Rough figures, taken from calculations and perturbed at random

monoclinic HfO2, Sc at a Hf site paired with W substituting for Hf | approximate HSE06 | ε(+2/+1) measured down from the conduction band edge 5.73 eV